Estimated by a model fitted to DFT

cubic C (100) with a tetragonal Fe2B (001) overlayer; ML-estimated r²SCAN+rVV10 (remark: this method failed a lab check: work of separation); work per unit area to separate the interface into two free surfaces 5.3 J/m^2